| formula | space group | functional | intraband plasma frequency [eV] |
|---|---|---|---|
| Ti<sub>5</sub>VZn<sub>2</sub> | I4/mmm | ML-DFT (r2SCAN) | 2.5 |